## ZnSn4Ni3La2 (space group P-4m2)
ML-r²SCAN results
reflectance at a wavelength of 633 nm: 49.1 %